Estimates, from a fitted model

For each compound: ML-estimated transverse sound velocity [m/s]; ML-estimated shear modulus μ [GPa]; ML-estimated incompressibility [GPa]; ML-estimated formation enthalpy per atom [eV per atom]
ZnSiAsP = 3468, 50.0, 90, -0.34
InCu0.31Ag0.69Te2 = 1620, 15.9, 37, -0.30
Ni2SeN = 2565, 48.1, 140, -0.11
AgCPd6F3 = 1654, 24.2, 110, -0.62
Ga2Ge0.9Cs0.1O5 = 3504, 65, 140, -2.17
ZrTiFe = 2298, 34.7, 130, -0.19
La2Ir2O7 = 2732, 66, 180, -2.30
BiS = 1553, 18.1, 40, -0.30